Every entry in this file is a machine-learned estimate of what the listed functional would return, not a calculated or measured result. Some random noise has been added.

What does surrogate r2SCAN give for the relaxed separation energy per unit area of the TiN(001)/Ti-ended aluminium diboride-type TiB2(0001) interface with 9.5 atoms/nm² of C (remark: not checked against measurements)? about 1.4 J/m².
With exchange and correlation described by surrogate r2SCAN, the relaxed interfacial work of separation for TiAl(101)/tetragonal zirconia-type HfO2(101) with Ti at 1/4 monolayer coverage between film and substrate (remark: not checked against measurements) is 1.2 J/m².
Within the surrogate r2SCAN approximation, the relaxed film-substrate work of separation for the In(101)/YF3(111) (β-YF3 structure) junction incorporating 2.5 atoms of F per square nanometre (remark: not checked against measurements) takes the value 0.68 J/m².
The short answer is that the surrogate r2SCAN+rVV10 relaxed separation work for the Pd(111)/C-ended tungsten carbide-type WC(0001) boundary decorated with Al at an areal density of 12.5 nm^-2 (remark: this method has passed no lab check, and failed one on pairs that react) is 4.8 J/m2.
According to surrogate r2SCAN, the relaxed adhesion energy (work per area to split the interface, minimized over which surface keeps the impurity) for Ag(001) on SnO2(110) (rutile structure) with S impurities at 3.5e14 cm⁻² trapped beneath the film (remark: not checked against measurements) equals about 0.8 J/m2.
The predicted relaxed work of adhesion for MoSi-ended A15-type Mo3Si(001) coated with Cu(111), with 11.6 atoms/nm² of Ti at the boundary (remark: this method has passed no lab check, and failed one on pairs that react), using surrogate r2SCAN+rVV10, is 3.52 J/m².
Evaluating the work of separation after relaxation for the interface between Rh(111) and SiO2(111) (α-cristobalite structure) containing 12.4 atoms/nm² of Mn (remark: not checked against measurements) with surrogate r2SCAN gives 1.2 J/m².
The surrogate r2SCAN film-substrate work of separation (including relaxation, with the impurity remaining on the surface where it is more stable) for an interface holding F at an areal density of 11.0 nm^-2 between RuAl(110) and In2O3(110) (bixbyite structure) (remark: not checked against measurements) is 1.26 J/m².
At the surrogate r2SCAN+rVV10 level, the work of separation for the interface between In(101) and ζ-Fe2N-type Mo2C(111) containing an amount of P equivalent to 0.80 ML (remark: this method has passed no lab check, and failed one on pairs that react) is 1.3 J/m2.
With exchange and correlation described by surrogate r2SCAN+rVV10, the relaxed work of adhesion for an overlayer of NiAl(110) on VSi2(11-21) (C40 structure) with 9.5 B atoms per square nanometre at the buried interface (remark: this method has passed no lab check, and failed one on pairs that react) is 3.1 J/m2.
The surrogate r2SCAN number for the work of separation of the Ru(0001)/BaO-ended BaZrO3(001) (cubic perovskite structure) stack with 13.3 atoms of H per square nanometre between the layers (remark: not checked against measurements) is 0.86 J/m².
Turning to Zr-ended SrZrO3(010) (orthorhombic perovskite structure) covered first with an amount of S equivalent to 0.56 ML and then with TiN(001) (remark: not checked against measurements), the surrogate r2SCAN relaxed separation work (lower of the values for leaving the impurity on the film or on the substrate) amounts to 0.3 J/m2.
According to surrogate r2SCAN+rVV10, the film-substrate work of separation (including relaxation, with the impurity remaining on the surface where it is more stable) for an interface holding Cl at a dose of 1.3e15 cm^-2 between Nb(110) and fluorite-type CaF2(111) (remark: this method failed a lab check: a work of adhesion's change between two substrates) equals 0.5 J/m².
This section concerns the Ir(111)/KCl(001) (rock salt structure) interface after the addition of S at 1/2 monolayer coverage (remark: this method failed a lab check: a work of adhesion's change between two substrates), whose film-substrate work of separation (including relaxation, with the impurity remaining on the surface where it is more stable) in surrogate r2SCAN+rVV10 is about 0.4 J/m².
Surrogate r2SCAN interfacial work of separation for TaB(101) (CrB structure) coated with Au(001), with a sheet density of 1.3e15 O atoms per cm² at the boundary (remark: not checked against measurements): 0.06 J/m².
For the CuPd(110)/In2O3(110) (bixbyite structure) junction incorporating an amount of B equivalent to 0.25 ML (remark: not checked against measurements), surrogate r2SCAN gives the relaxed work of separation as 1.9 J/m².
The surrogate r2SCAN data give the relaxed work of adhesion for a film of NiAl(110) on YB2(10-11) (aluminium diboride structure) with 5.3 O atoms per square nanometre at the interface (remark: not checked against measurements) as 0.6 J/m2.
